Surrogate-model predictions for materials that may not exist.

## rhodium containing dissolved copper at 900 kelvin
ML-DFT (r2SCAN) results
free energy of segregation to grain boundaries: -0.24 eV

## copper containing dissolved rhodium at 800 kelvin
ML-DFT (r2SCAN) results
free energy of segregation to grain boundaries: -0.13 eV

## tungsten containing dissolved germanium at 900 kelvin
ML-DFT (r2SCAN) results
free energy of segregation to grain boundaries: -1.47 eV

## copper containing dissolved rhenium at 850 kelvin
ML-DFT (r2SCAN) results
free energy of segregation to grain boundaries: -0.26 eV

## Cl in Ag at 650 K
ML-DFT (r2SCAN) results
free energy of segregation to grain boundaries: -0.49 eV

## aluminum containing dissolved ruthenium at 550 kelvin
ML-DFT (r2SCAN) results
free energy of segregation to grain boundaries: -0.48 eV

## ruthenium containing dissolved vanadium at 550 kelvin
ML-DFT (r2SCAN) results
free energy of segregation to grain boundaries: -0.18 eV

## titanium containing dissolved tellurium at 900 kelvin
ML-DFT (r2SCAN) results
free energy of segregation to grain boundaries: -0.44 eV

## titanium containing dissolved tantalum at 900 kelvin
ML-DFT (r2SCAN) results
free energy of segregation to grain boundaries: -0.20 eV

## Ru in Ir at 800 K
ML-DFT (r2SCAN) results
free energy of segregation to grain boundaries: -0.07 eV

## tantalum containing dissolved bismuth at 600 kelvin
ML-DFT (r2SCAN) results
free energy of segregation to grain boundaries: -0.74 eV

## nickel containing dissolved technetium at 550 kelvin
ML-DFT (r2SCAN) results
free energy of segregation to grain boundaries: -0.22 eV

## Sb in Cu at 700 K
ML-DFT (r2SCAN) results
free energy of segregation to grain boundaries: -0.72 eV

## palladium containing dissolved tin at 450 kelvin
ML-DFT (r2SCAN) results
free energy of segregation to grain boundaries: -0.27 eV

## Te solute in hcp Co at 650 K
ML-DFT (r2SCAN) results
free energy of segregation to grain boundaries: -0.76 eV

## nickel containing dissolved zinc at 750 kelvin
ML-DFT (r2SCAN) results
free energy of segregation to grain boundaries: -0.17 eV

## copper containing dissolved gold at 400 kelvin
ML-DFT (r2SCAN) results
free energy of segregation to grain boundaries: -0.34 eV

## molybdenum containing dissolved sodium at 650 kelvin
ML-DFT (r2SCAN) results
free energy of segregation to grain boundaries: -1.14 eV

## copper containing dissolved strontium at 450 kelvin
ML-DFT (r2SCAN) results
free energy of segregation to grain boundaries: -1.99 eV

## Pd solute in hcp Co at 850 K
ML-DFT (r2SCAN) results
free energy of segregation to grain boundaries: -0.26 eV

## rhodium containing dissolved beryllium at 600 kelvin
ML-DFT (r2SCAN) results
free energy of segregation to grain boundaries: -0.59 eV

## Hf solute in hcp Co at 900 K
ML-DFT (r2SCAN) results
free energy of segregation to grain boundaries: -0.65 eV

## iridium containing dissolved titanium at 800 kelvin
ML-DFT (r2SCAN) results
free energy of segregation to grain boundaries: -0.20 eV

## gold containing dissolved potassium at 550 kelvin
ML-DFT (r2SCAN) results
free energy of segregation to grain boundaries: -0.98 eV